Surrogate-model predictions

P63/mmc MnAs(10-10) on Pm-3m VIr3(100)
functional: ML-r2SCAN+rVV10
interface separation energy: 3.5 J/m²